Surrogate-model predictions

| compound | space group | case | method | remark | result |
|---|---|---|---|---|---|
| monoclinic hafnia | - | nitrogen diffusing interstitially, 3- charge state | ML-r2SCAN | - | migration barrier 2.29 eV |
| bixbyite indium(III) oxide | Ia-3 | Ca(In)–Ti(In) | ML-predicted HSE06 | shallow levels aren't counted | (2+/1+) charge transition level above the VBM 0.1 eV |
| rutile titanium dioxide | - | Ag(Ti)–Mo(Ti) | estimated HSE06 | - | binding energy (isolated defects minus complex) for neutral pair from neutral constituents 3.87 eV |
| 4H-silicon carbide | - | Al(Si)–K(i) | ML-HSE06 | - | binding energy (isolated defects minus complex) for Al(Si)′ + K(i)• → (Al(Si)–K(i))× 0.66 eV |
| zinc-blende gallium phosphide | F-43m | C(Ga)–Na(Ga) | ML-HSE06 | - | binding energy (isolated defects minus complex) for neutral pair from neutral constituents 2.6 eV |
| alpha-aluminum oxide | R-3c | Ge(Al)–Cu(i) | ML-HSE06 | - | binding energy (isolated defects minus complex) for Ge(Al)′ + Cu(i)• → (Ge(Al)–Cu(i))× 1.21 eV |
| alpha-germanium | - | Cl(i)–Cr(i) | estimated HSE06 | - | binding energy (isolated defects minus complex) for Cl(i)• + Cr(i)• → (Cl(i)–Cr(i))•• 0.38 eV |
| HfZrO4 | Pc | Mg on Hf's site next to Mg on Zr's site, an ordered alloy | ML-predicted HSE06 | shallow levels aren't counted | (2-/4-) charge transition level above the VBM 1.75 eV |
| 2H-MoS2 | P63/mmc | Sc on Mo's site next to Sc on Mo's site | ML-HSE06 | - | binding energy (isolated defects minus complex) for p-type limit, EF = Ev 0.09 eV |
| wurtzite gallium nitride | - | nickel diffusing interstitially, 3+ charge state | surrogate r2SCAN | - | migration barrier 1.35 eV |
| diamond cubic silicon | - | Ag(Si)–Ga(Si) | ML-HSE06 | shallow levels aren't counted | (0/1-) charge transition level above the VBM 0.66 eV |
| alpha-quartz GeO2 | P3121 | Be on Ge's site next to Be on Ge's site | surrogate HSE06 | shallow levels aren't counted | (1-/2-) charge transition level above the VBM 3.28 eV |
| beta-gallium(III) oxide | - | In(Ga)–Sr(Ga) | ML-HSE06 | - | binding energy (isolated defects minus complex) for EF = Ev + Eg/2 -0.04 eV |
| rhombohedral LaAlO3 | R-3c | Be on Al's site next to Nb on La's site | ML-estimated HSE06 | shallow levels aren't counted | (1+/0) charge transition level above the VBM 3.29 eV |
| monoclinic zirconium dioxide | - | Hf(Zr)–Mn(Zr) | ML-predicted HSE06 | - | binding energy (isolated defects minus complex) for Hf(Zr)× + Mn(Zr)• → (Hf(Zr)–Mn(Zr))• 0.01 eV |
| bixbyite scandia | - | boron diffusing interstitially, 1+ charge state | surrogate HSE06 | - | migration barrier 1.8 eV |